Values estimated by a neural network for real and hypothetical materials (not first-principles results).

Crystal & Space group & Case & Theory & Ionization energy [eV] \\
\hline
BiSGaO5 & I4mm & (100) surface, from the bulk band edges & ML-r²SCAN+U & 6.65 \\